Rough figures, taken from calculations and perturbed at random.

Here the interface segregation energy with respect to a bulk-like site in In₀.₂₅Ga₀.₇₅As for the In₀.₂₅Ga₀.₇₅As/GaAs(001) heterojunction with an interfacial Cu interstitial (1.56×10¹⁴ per cm²) is given by approximate r2SCAN as about 0.06 eV.
Question: For Mg in place of Al or Ga at the interface of Al0.5Ga0.5As on GaAs(001) (1.56×10¹⁴ per cm²), what is the interface segregation energy with respect to a bulk-like site in Al₀.₅Ga₀.₅As in approximate HSE06? Answer: 0.0 eV.
For reference, the approximate HSE06 interface segregation energy with respect to a bulk-like site in In₀.₂₅Ga₀.₇₅N for interfacial N-site O in the In₀.₂₅Ga₀.₇₅N/GaN(0001) heterostructure (2.85×10¹⁴ per cm²) is 0.07 eV.
The predicted interfacial segregation energy (Si bulk reference) for lead substituted for germanium or silicon at the interface of Si₀.₅Ge₀.₅ grown on Si(110) (0.6×10¹⁴ per cm²) (remark: the alloy is an ordered stand-in), using approximate r2SCAN, is 0.0 eV.
In this work, the interface segregation energy with respect to a bulk-like site in Si₀.₅Ge₀.₅ for boron substituted for germanium or silicon at the interface of Si₀.₅Ge₀.₅ grown on Si(111) (0.65×10¹⁴ per cm²) (remark: the alloy is an ordered stand-in) at the approximate r2SCAN level is 0.0 eV.
The approximate r2SCAN number for the interface segregation energy with respect to a bulk-like site in In₀.₅Ga₀.₅As of Sn in place of Al, Ga or In at the interface of In0.5Al0.5As on In0.5Ga0.5As(001) (0.72×10¹⁴ per cm²) is about 0.1 eV.
Within the approximate HSE06 approximation, the interface segregation energy with respect to a bulk-like site in AlAs for the AlAs/GaAs(001) heterojunction with an interfacial H interstitial (1.56×10¹⁴ per cm²) (remark: a nearly equal site gives another shift) takes the value about 0.07 eV.
With approximate r2SCAN, the interface segregation energy with respect to a bulk-like site in Si₀.₇₅Ge₀.₂₅ for N in place of Ge or Si at the interface of Si on Si0.75Ge0.25(001) (0.83×10¹⁴ per cm²) (remark: another sort of site lies lower; the alloy is an ordered stand-in; a nearly equal site gives another shift) is about -0.06 eV.
Note that the approximate r2SCAN interface segregation energy with respect to a bulk-like site in In₀.₂₅Ga₀.₇₅As for interfacial As-site C in the In₀.₂₅Ga₀.₇₅As/GaAs(001) heterostructure (0.78×10¹⁴ per cm²) is about 0.01 eV.
The approximate r2SCAN number for the interfacial segregation energy (Ge bulk reference) of the Ge/Si(001) heterostructure with an interfacial Ge or Si atom replaced by Zn (0.84×10¹⁴ per cm²) is 0.12 eV.
For the Cd-on-Ga or Cd-on-In substitutional defect at the interface of In₀.₅Ga₀.₅As on (001) InP (1.43×10¹⁴ per cm²), the approximate HSE06 interface segregation energy with respect to a bulk-like site in In₀.₅Ga₀.₅As is 0.1 eV.
The approximate r2SCAN interface segregation energy with respect to a bulk-like site in GaAs for O in place of As at the interface of In0.25Ga0.75As on GaAs(001) (1.56×10¹⁴ per cm²) is about -0.38 eV.
Applied to B in place of Ge or Si at the interface of Si0.75Ge0.25 on Si(110) (0.6×10¹⁴ per cm²) (remark: the alloy is an ordered stand-in), approximate r2SCAN gives the interface segregation energy with respect to a bulk-like site in Si₀.₇₅Ge₀.₂₅ as 0.05 eV.
At the approximate r2SCAN level, the interfacial segregation energy (Ge bulk reference) for the Ge/Si(001) heterojunction with Cl incorporated interstitially at the interface (0.84×10¹⁴ per cm²) (remark: another sort of site lies lower) is about -0.21 eV.
When Al in place of Ge or Si at the interface of Si0.75Ge0.25 on Si(110) (0.6×10¹⁴ per cm²) (remark: the alloy is an ordered stand-in) is treated with approximate r2SCAN, the interfacial segregation energy (Si bulk reference) is about -0.12 eV.
